Surrogate-model predictions

{"formula": "gadolinium tantalate (010) with a CaZn2As2(10-11) overlayer", "xc": "ML-estimated r2SCAN+rVV10", "work of separation [J/m²]": 0.63}